Approximate values from a learned model for possibly hypothetical materials (not simulated directly).

CaZrO3/KxAg1−xTaO3 (x = 0.5), strained to NdGaO3 (001) / an ML model of a dielectric-dependent hybrid + SOC (remark: this method failed a lab check) / hole barrier from the first layer into the second -0.67 eV
PtSe4 in P21/c / ML-r2SCAN+rVV10 / shear modulus 19.6 GPa
2L-LaHCl / ML-r2SCAN+rVV10 (remark: this method failed a lab check) / work of separation 0.253 J/m²
triclinic Ag8GeMg16CdGa6S32 in P1, no. 1 / ML-r2SCANh / formation energy -1.14 eV per atom
triclinic ZnGa2Se3S in P1, no. 1 / ML-r2SCAN+rVV10 (remark: without LO-TO splitting) / highest zone-center phonon 331 cm⁻¹
rhombohedral Pb2YUS6 in R3, no. 146, (10-14)-oriented surface, from the bulk band edges / ML-HSE06 / ionization energy 6.06 eV
tetragonal Zn2PbSe4 in I-4, no. 82, point defect Se_Zn / ML-r2SCAN+rVV10 with HSE06 band edges (remark: further charges may be stable) / transition level above valence band (0/-1) 1.12 eV
Ir(110)–Bi2Se3 monolayer interface / ML-r2SCAN+rVV10 with HSE06 band edges (remark: this method failed a lab check) / electron barrier -0.53 eV
Mg2C in Fm-3m, Na on Mg's site, in the growth that favours it most / ML-r2SCAN with HSE06 band edges (remark: further charges may be stable) / formation energy with Fermi level in mid gap 1.25 eV
orthorhombic PtBO4 in Cmmm, no. 65, (110)-oriented surface / ML-r²SCAN / work function 7.14 eV
monoclinic HfCd2Co2Pd2Sb4 in Pm, no. 6 / ML-r²SCAN / predicted band gap 0.00 eV
film of P-31m BaSb2O6(10-11) on I41/amd HfSiO4(110) / ML-r2SCAN+rVV10 with HSE06 band edges / valence offset (film less substrate) -0.12 eV
2L-GaCoTe4 / ML-r2SCAN+rVV10 (remark: this method failed a lab check) / work of separation 0.437 J/m²
rhombohedral Rb6PuSe6 in R-3, no. 148 / ML-r²SCAN / electron effective mass 12.3 electron masses
tetragonal MnGa2SiAs4 in I-42m, no. 121 / ML-r²SCAN / electron effective mass 0.31 electron masses
InP/InSb on GaAs(001) / ML-HSE06 + SOC (remark: this method failed a lab check) / electron barrier from the first layer into the second -0.19 eV
crystalline Ti3VN4–a-ZrO2 interface / ML-r²SCAN (remark: a learned potential made the glass) / unrelaxed work of separation 1.91 J/m²
orthorhombic Cr7Cu8AsP7Ir in Pnma, no. 62, neutral point defect Va_Cu, Cu-rich limit / ML-r²SCAN / formation energy 0.18 eV
orthorhombic ZnNiF4 in Cmmm, no. 65 / ML-r2SCAN+U / shear modulus 41.1 GPa
monoclinic MgHfSe3 in P21/m, no. 11 / ML-r2SCAN+rVV10 / electron effective mass 0.59 electron masses
MgS0.1875Se0.8125/AlAs on In0.375Al0.625As(001) / ML-HSE06 + SOC (remark: this method failed a lab check) / hole barrier from the first layer into the second -1.62 eV
Ba2GeAs2 in P21/c, interstitial H / ML-r2SCAN+rVV10 with HSE06 band edges (remark: further charges may be stable) / transition level above valence band (+1/0) 0.39 eV
Sr3Au4Zn2 in C2/m, (001) surface / ML-r²SCAN / work function 2.99 eV
amorphous La30.8Si7.7O61.5 / ML-r²SCAN (remark: a learned potential made the glass) / predicted gap with tail states 4.07 eV